A fitted model's guesses for materials that may not exist (not simulated directly).

[ML-r2SCAN+rVV10] KZn₃CdIn₄As₃Se₆ (Cc): mean phonon frequency = 136 cm-1
[ML-r2SCAN+rVV10] CsLaSe₃ (P1̄): mean phonon frequency = 102 cm-1